Learned estimates of DFT results for real and hypothetical materials (not first-principles results):

When hexagonal Ga3K3N11Sc6 (space group P63/mmc) is calculated with ML-r2SCAN, the shear modulus μ is 76 GPa. When Ru(0001)/LaScO3(010) is calculated with ML-r2SCAN+rVV10 with HSE06 band edges, the electron Schottky barrier is 3.04 eV.